an ML model of a dielectric-dependent hybrid with spin–orbit coupling predicts that the CaZrxHf1−xO3 (x = 0.5)/KTaxSb1−xO3 (x = 0.25) interface, (001) orientation, at the in-plane lattice constant of CaZr0.5Hf0.5O3 (remark: this method failed a lab check) has a ΔE_v (CaZr0.5Hf0.5O3 relative to KTa0.25Sb0.75O3) of 0.06 eV.
an ML model of a dielectric-dependent hybrid with spin–orbit coupling gives BaSnO3/SrZrO3 on BaHf0.5Ge0.5O3(001) (remark: this method failed a lab check) a ΔE_v (BaSnO3 relative to SrZrO3) of -0.12 eV.